About these data: all values are estimated by a machine-learned model of the named method and are neither calculated nor measured. Some random noise has been added.

For the TiN(001)/TaN(001) (rock salt type) interface after the addition of a sheet density of 3.9e14 sulfur atoms per cm² (remark: not checked against measurements), the estimated r2SCAN separation energy per unit area (after relaxation, impurity kept on the side that minimizes the energy) is 0.4 J/m^2.
For a single selenium atom replacing Si at the interface of Ti₂Cu₃ (relaxed from COD 1525232) on Si(110) (remark: an idealized interface), estimated r2SCAN gives the solute segregation energy (energy with the dopant at its preferred interface site less that with it in the semiconductor) as -2.29 eV.
[estimated HSE06] The interstitial detachment energy (cost of moving the added interstitial far from the cluster, all species neutral) for a single carbon interstitial attached to the dopant-decorated vacancy Sn2V in diamond-cubic germanium (Fd-3m) is 4.0 eV.
Turning to Au in an interstitial position complexed with Mn in an interstitial position (Au(i)–Mn(i)) in germanium (Ge), the estimated HSE06 binding energy of the complex for neutral pair from neutral constituents (> 0 is attractive) amounts to 1.0 eV.
With exchange and correlation described by estimated r2SCAN+rVV10, the relaxed separation energy per unit area for the Zn(0001)/Al-terminated 211 MAX-type Ti₂AlC(0001) boundary decorated with oxygen at a dose of 1.1e15 cm^-2 (remark: this method has passed no lab check, and failed one on pairs that react) is about 0.55 J/m^2.
Note that the estimated r2SCAN energy of segregation (dopant at the optimal interface site minus dopant in the semiconductor) for tantalum at an interstitial site where PdGe meets Si(001) (remark: an idealized interface) is -2.0 eV.
The estimated r2SCAN+rVV10 value of the relaxed work of separation for Cr(110) on N-terminated TaN(0001) (tungsten carbide type) with chromium at 4.0 atoms per nm² trapped beneath the film (remark: this method has passed no lab check, and failed one on pairs that react) is 3.9 J/m^2.
The short answer is that the estimated HSE06 binding energy (neutral pair from neutral constituents, > 0 is attractive) for the S_O–Sn_Sc center in cubic scandium oxide is 0.26 eV.
